| crystal | symmetry | method | imaginary part of the interband dielectric function at 1.25 eV |
|---|---|---|---|
| Au2Ga2Pt | #164 | ML-r²SCAN | 23 |
| NbNiAl2 | Pmmn | ML-r²SCAN | 28 |
| GaMg2Pt4Sc | #123 | ML-r²SCAN | 22 |
| Ag4La2MgSn3 | #115 | ML-r²SCAN | 19 |